Approximate values: calculated results with some random noise added.

The approximate HSE06 value of the bulk-to-interface segregation energy ΔE_seg (Si₀.₂₅Ge₀.₇₅ bulk reference) for S_Ge or S_Si at the Ge/Si₀.₂₅Ge₀.₇₅(001) heterointerface (impurity sheet density 1.59×10¹⁴ cm⁻²) (remark: the alloy is an ordered stand-in) is 0.0 eV.
Property: dopant segregation energy (interface minus Si bulk); system: interstitial sodium at the interface of GaP grown on (001)-oriented silicon (impurity sheet density 0.84×10¹⁴ cm⁻²); approximate r²SCAN value: -0.01 eV.
Question: For B in place of Ge or Si at the interface of Si0.5Ge0.5 on Si(111) (1.95×10¹⁴ per cm²) (remark: the alloy is an ordered stand-in), what is the bulk-to-interface segregation energy ΔE_seg (Si₀.₅Ge₀.₅ bulk reference) in approximate r²SCAN? Answer: 0.07 eV.
The approximate r²SCAN dopant segregation energy (interface minus Si bulk) for C replacing Ge or Si at the interface between Si₀.₅Ge₀.₅ and the Si(111) substrate (impurity sheet density 0.65×10¹⁴ cm⁻²) (remark: the alloy is an ordered stand-in) is -0.01 eV.
